Machine-learning estimates, not calculations

ZB GaAs, Ag_Ga-N_As complex / ML-HSE06 (remark: shallow levels aren't counted) / transition level below conduction band (-1/-2): 0.8 eV